{"compound": "La4Pd3Se", "space_group": "Cmmm, no. 65", "method": "ML-r²SCAN+rVV10", "bulk modulus [GPa]": 69}
{"compound": "YNb3Ga4", "space_group": "P4/mmm, no. 123", "method": "ML-r2SCAN meta-GGA", "formation energy [eV/atom]": -0.39}
{"compound": "Ba2MnF7", "space_group": "P21/c", "method": "ML-r²SCAN+U and HSE06", "static dielectric constant": 9.5}
{"compound": "RbFeNiS2O10", "space_group": "P-1, no. 2", "method": "ML-r²SCAN+U and HSE06", "electronic permittivity": 3.96}